Approximate values from a learned model for materials that may not exist (not first-principles results):

Within ML-r2SCAN+rVV10, C24H26N4O2 (space group P-1) is found to have a hole mass of 8.2 m_e.
Within ML-r2SCAN, orthorhombic KNaPtP2 (space group Cmcm) is found to have a hole mass of 0.35 m_e.
triclinic C30H36Br2Bi2O4 (space group P-1) was studied in ML-r2SCAN+rVV10, where its hole mass equals 7.8 m_e.
Within ML-r2SCAN+rVV10, triclinic C4H8N12S6 (space group P-1) is found to have a hole mass of 6.2 m_e.